Approximate values from a learned model for possibly hypothetical materials (not calculations):

| Crystal | Space group | Case | Functional | Remark | Result |
|---|---|---|---|---|---|
| MgScCsTe$_{3}$ | Cmcm | - | ML-r2SCAN+rVV10 | without LO-TO splitting | top optical phonon 300 cm⁻¹ |
| RuP$_{4}$ | P$\bar{1}$ | substitutional oxygen impurity at the phosphorus site, in the growth regime where the defect forms most readily | ML-r2SCAN with HSE06 band edges | further charges may be stable | formation energy with Fermi level in mid gap 2.3 eV |
| BeAs | Pbca | for T = 300 K | ML-r²SCAN | - | isotopically pure lattice thermal conductivity 20 W/(m K) |
| CaO$_{2}$F·H$_{2}$O | P1 | - | ML-r2SCAN+rVV10 | - | shear modulus 20 GPa |
| Lu$_{2}$Rh$_{2}$Y | Pbcm | - | ML-r²SCAN | - | bulk modulus 93 GPa |
| amorphous Ta30Nb27Hf25Cu18 oxide | - | - | ML-r2SCAN+rVV10 | a learned potential made the glass | formation energy -3.0 eV/atom |
| SrCuO$_{2}$ | C2/m | - | ML-r2SCAN+U | - | shear modulus 46 GPa |
| CaSr$_{8}$Ra$_{23}$O$_{32}$ | P4/mmm | - | ML-r2SCAN0 | - | estimated band gap 4.1 eV |
| Cu$_{2}$RhTa | I4/mmm | - | ML-r²SCAN | - | energy of formation -0.2 eV per atom |
| NpTe2Br4 | P-1 | - | ML-r2SCAN+rVV10 | - | hole mass 4 m_e |
| TiCuZnGa | Pmmm | - | ML-r²SCAN | - | shear modulus 66 GPa |
| Y3HfRh4 | P4/mmm | - | ML-r²SCAN | - | estimated band gap 0.0 eV |
| Na$_{2}$S(110) grown on BaZnOS(010) | - | - | ML-r2SCAN+rVV10 with HSE06 band edges | - | valence offset (film less substrate) 0.0 eV |
| In-doped Au at 850 K | - | - | ML-r²SCAN | - | free energy of segregation to grain boundaries -0.2 eV |
| GdScO$_{3}$(100) grown on BaCu$_{4}$S$_{3}$(010) | - | - | ML-r2SCAN+rVV10 with HSE06 band edges | 4f levels left out | valence offset (film less substrate) -2.8 eV |
| InKGe | P6$_{3}$mc | temperature: 300 | ML-r²SCAN | - | mean lattice thermal conductivity with one isotope of each element at 300 K by the Boltzmann equation in r2SCAN 2.6 W/(m K) |